Estimates for ideal, clean interfaces

We ran surrogate r2SCAN+rVV10 on the pyrite-type PdSb2(111)/cubic MgAg(110) interface and found that its work of separation is 1.92 J/m².
We ran surrogate r2SCAN+rVV10 on Pmmn Cu3Al(001) on P6/mmm NdGa2(0001) and found that its work of separation is 2.69 J/m².
When the hexagonal La(0001)/tetragonal MnAl(001) interface is calculated with surrogate r2SCAN+rVV10, the work of separation is 2.63 J/m².
We ran surrogate r2SCAN+rVV10 on P-6m2 LiPd(0001) on F-43m ZnTe(111)A (remark: this method failed a lab check: work of separation) and found that its work of separation is 1.08 J/m².
We ran surrogate r2SCAN+rVV10 on P42/mnm CrO2(110) on F-43m InAs(110) (remark: this method failed a lab check: work of separation) and found that its work of separation is 1.3 J/m².
We ran surrogate r2SCAN+rVV10 on Fm-3m PtIn2(111) on Fd-3m LuIr2(111) and found that its work of separation is 2.48 J/m².
We ran surrogate r2SCAN+rVV10 on the cubic Nb3Pt(111)/tetragonal Ir3Si(001) interface and found that its work of separation is 5.34 J/m².
We ran surrogate r2SCAN+rVV10 on the tetragonal V3B2(201)/hexagonal WC(11-20) interface and found that its work of separation is 4.98 J/m².
We ran surrogate r2SCAN+rVV10 on the rhombohedral AlF3(0001)/orthorhombic ScAlN2(010) [wurtzite (10-10)] interface and found that its work of separation is 1.95 J/m².
We ran surrogate r2SCAN+rVV10 on I4/m Ti4O5(101) on P63/m Sr3GaN3(0001) (remark: this method failed a lab check: work of separation) and found that its work of separation is 2.66 J/m².
When the cubic MgAu(100)/orthorhombic Ru5Si3(010) interface is calculated with surrogate r2SCAN+rVV10, the work of separation is 2.78 J/m².
When the tetragonal Sn(101)/spinel Mg2GeO4(111) interface is calculated with surrogate r2SCAN+rVV10 (remark: this method failed a lab check: work of separation), the work of separation is 1.59 J/m².